However they are worded, all statements below give machine-learned estimates of the named method's results, not calculations or measurements. Some random noise has been added.

Applied to the Al3Sc (111)/Ti-terminated TiB2 (0001) (aluminium diboride structure) interface after the addition of 9.7 atoms/nm² of chlorine (remark: this method has passed no lab check, and failed one on pairs that react), surrogate r²SCAN+rVV10 gives the work of separation (relaxed, with the impurity staying on whichever surface gives the lower energy) as about 0.40 J/m².
Density functional theory with surrogate r²SCAN+rVV10 puts the work of separation (relaxed, with the impurity staying on whichever surface gives the lower energy) for the TiAl (101)-on-YF3 (010) (β-YF3 structure) interface carrying fluorine at a coverage of 0.94 ML (remark: this method failed a lab check: a work of adhesion's change between two substrates) at about 0.4 J/m².
Note on the NiAl (110)/MgF2 (100) (rutile structure) stack with magnesium impurities at 1.0e15 cm⁻² between the layers (remark: this method failed a lab check: a work of adhesion's change between two substrates): work of separation (relaxed, with the impurity staying on whichever surface gives the lower energy) with surrogate r²SCAN+rVV10 is about 0.7 J/m².
The short answer is that the surrogate DFT-HSE06 association energy (isolated defects minus complex) for neutral defects for the Agᵢ–Na(Ga) pair in GaN (gallium(III) nitride) is 5.1 eV.
In the case of an interstitial vanadium atom trapped by a vacancy whose nearest neighbours include two B in diamond cubic Si (Fd-3m), the incremental binding energy (separate cluster and interstitial minus the combined complex, all neutral) from surrogate DFT-HSE06 is 3.9 eV.
For selenium on the Ge sublattice at an interface site in the Er3Si5 (AlB2 type with ordered vacancies)/Ge (110) stack (remark: an idealized interface), the segregation energy per dopant atom at the surrogate DFT-r2SCAN level of theory is -3.60 eV.
With exchange and correlation described by surrogate DFT-HSE06, the binding energy (positive if they attract) (between neutral defects) for a ruthenium–tellurium defect pair (RuIn–TeAs) in CuAu-type In$_{0.5}$Ga$_{0.5}$As (ordered alloy) is 0.0 eV.
Checked the surrogate DFT-HSE06 interstitial detachment energy (cost of moving the added interstitial far from the cluster, all species neutral) for a monovacancy with two Be substituted in its first shell in diamond cubic Si (Fd-3m) after capturing vanadium at an interstitial site and got 2.1 eV.
According to surrogate DFT-r2SCAN, the bulk-to-interface segregation energy for one arsenic atom in place of a host Si atom in the interfacial region of IrSn/Si (001) (remark: an idealized interface) equals -0.60 eV.
The surrogate DFT-r2SCAN result for the segregation energy per dopant atom of the oxygen interstitial at the interface between Ti2Cu3 and Si (001) (remark: an idealized interface) is -1.08 eV.
Method: surrogate DFT-HSE06; property: binding energy E_b for neutral pair from neutral constituents (positive = bound); structure: the Na_i–Cr_i pair in diamond cubic silicon (Fd-3m, #227); value: about 0.8 eV.
For a system consisting of indium at a site normally held by Si at the interface of SiGe (110) with an overlayer of PdSi (remark: an idealized interface), the surrogate DFT-r2SCAN bulk-to-interface segregation energy is -1.7 eV.
Within surrogate DFT-HSE06, the capture energy (drop in energy on adding one neutral interstitial to the neutral cluster) for the dopant-decorated vacancy P3V in α-Ge with an interstitial sulfur atom attached comes to 2.01 eV.
In surrogate DFT-HSE06, the association energy (positive = bound) for neutral defects associated with B on Si's site next to Fe on Ge's site in zinc-blende SiGe (F-43m, an ordered alloy) is -0.1 eV.
The entry for the Cd (0001)-on-LiTaO3 (11-20) (lithium niobate structure) interface carrying fluorine at 0.45 monolayer coverage (remark: this method failed a lab check: a work of adhesion's change between two substrates) records the surrogate r²SCAN+rVV10 relaxed separation work (lower of the values for leaving the impurity on the film or on the substrate) as 1.4 J/m².
For the vacancy-centred MgV cluster in diamond cubic Si (Fd-3m) with sodium at an interstitial site attached, the attachment energy (one extra neutral interstitial joining a neutral cluster, positive if bound) at the surrogate DFT-HSE06 level of theory is 1.66 eV.
This section concerns F incorporated on the Ge sublattice adjacent to vanadium incorporated on the Si sublattice in zinc-blende Si<sub>0.5</sub>Ge<sub>0.5</sub> (F-43m, alloy in an ordered configuration), whose association energy for neutral pair from neutral constituents (energy released on pairing) in surrogate DFT-HSE06 is 2.3 eV.
For a vacancy with one Be on neighbouring lattice sites in diamond-cubic Ge (Fd-3m) after capturing sodium at an interstitial site, the sequential binding energy (energy with which the preformed neutral cluster holds one further neutral interstitial) at the surrogate DFT-HSE06 level of theory is about 2.5 eV.
